Rough figures, taken from calculations and perturbed at random

| Compound | Symmetry | Case | Theory | Remark | Result |
|---|---|---|---|---|---|
| wurtzite GaN | P63mc | Ca on Ga's site next to Mg on Ga's site | approximate HSE06 hybrid DFT | - | pair binding energy (positive if bound) for neutral pair from neutral constituents 0.61 eV |
| m-HfO2 | - | Li(i)-Mg(Hf) pair | approximate HSE06 hybrid DFT | at or just beyond a band edge in HSE06 | charge-state transition level (2−/−) referenced to the VBM 5.59 eV |
| corundum (Al2O3) | - | Y(Al)-Ti(Al) pair | approximate HSE06 hybrid DFT | - | pair binding energy (positive if bound) for Ti(Al)⁻ + Y(Al)⁰ → (Ti(Al)–Y(Al))⁻ 0.26 eV |
| zinc blende BN | - | nitrogen-vacancy-assisted migration of nitrogen-site sulfur, q=+2 | approximate r2SCAN meta-GGA | - | migration barrier in all three dimensions 7.65 eV |
| zinc-blende GaAs | F-43m | vacancy of As next to a vacancy of Ga | approximate HSE06 hybrid DFT | - | charge-state transition level (0/+) under the CBM 1.28 eV |